Throughout this document, values are a machine-learned model's estimates of what the named functional would produce, not calculations or measurements. Some random noise has been added.

Modelling Cu(001) deposited over 5.1 atoms of H per square nanometre on MgF2(110) (rutile structure) (remark: this method failed a lab check: a work of adhesion's change between two substrates) with ML-estimated r2SCAN+rVV10, one finds that the separation energy per unit area (after relaxation, impurity kept on the side that minimizes the energy) is 0.6 J/m².
If you need the interfacial work of separation for a film of NiAl(110) on CuAl2-type Ni2B(112) with 8.8 atoms of Cl per square nanometre at the interface (remark: not checked against measurements), ML-estimated r2SCAN gives 0.47 J/m2.
We consider N-ended TaN(0001) (tungsten carbide structure) covered first with an amount of Cr equivalent to 1/4 ML and then with Cr(110) (remark: not checked against measurements), for which the ML-estimated r2SCAN relaxed work of separation is 3.5 J/m2.
For Bi(0001) on polar orthorhombic hafnia-type HfO2(110) with 2.7 Ti atoms per square nanometre where the two meet (remark: this method failed a lab check: a work of adhesion's change between two substrates), ML-estimated r2SCAN+rVV10 gives the work of separation (relaxed, with the impurity staying on whichever surface gives the lower energy) as 1.47 J/m2.
Going by ML-estimated r2SCAN, the relaxed interfacial work of separation for a layer of Al(111) on a substrate of LaB6(111) (calcium hexaboride structure) with N at 10.1 atoms per nm² sandwiched between them (remark: not checked against measurements) should be 1.0 J/m2.
In this work, the interfacial work of separation (both surfaces relaxed, impurity retained by the one that binds it more strongly) for Zn(0001) on Al-ended Ti2AlC(0001) (211 MAX structure) with F at a dose of 7.1e14 cm^-2 trapped beneath the film (remark: this method has passed no lab check, and failed one on pairs that react) at the ML-estimated r2SCAN+rVV10 level is 0.75 J/m².
In ML-estimated r2SCAN+rVV10, the relaxed interfacial work of separation associated with an overlayer of Ru(0001) on anti-CdI2-type Ta2C(01-12) with 7.7e14 Cr atoms per square centimetre at the buried interface (remark: this method has passed no lab check, and failed one on pairs that react) is 5.6 J/m2.
Note that the ML-estimated r2SCAN relaxed work of separation for Ti(0001) deposited over a sheet density of 2.6e14 H atoms per cm² on FeB-type TiB(210) (remark: not checked against measurements) is 3.98 J/m2.
The predicted relaxed separation energy per unit area for a film of NiAl(110) on tungsten carbide-type MoC(10-10) with N at a dose of 5.4e14 cm^-2 at the interface (remark: not checked against measurements), using ML-estimated r2SCAN, is 2.2 J/m².
Using ML-estimated r2SCAN, we find that the relaxed interfacial work of separation for In(101)/rock salt-type ZrC(001) with 1.25 ML of C between film and substrate (remark: not checked against measurements) is 0.8 J/m2.
With the ML-estimated r2SCAN+rVV10 functional, the relaxed work of separation (impurity left on the energetically preferred surface) for Mo2C(111) (ζ-Fe2N structure) covered first with an amount of C equivalent to 0.50 ML and then with Mg(0001) (remark: this method has passed no lab check, and failed one on pairs that react) works out to about 3.1 J/m2.
